Surrogate-model predictions for real and hypothetical materials (not simulated directly):

Calculations on Tl4SiS4 in Cc with ML-hybrid DFT (HSE06) yield a high-frequency dielectric constant of 6.99.
Calculations on TaHfNiO6 in P42nm with ML-r²SCAN+U and HSE06 yield a high-frequency dielectric constant of 5.69.
With ML-r²SCAN and HSE06, we obtain for Ag2Hf2K2Te3Se2S in P21 a high-frequency dielectric constant of 6.93.
Calculations on CdSiO3 in Pbca with ML-DFT (r2SCAN) yield a high-frequency dielectric constant of 3.18.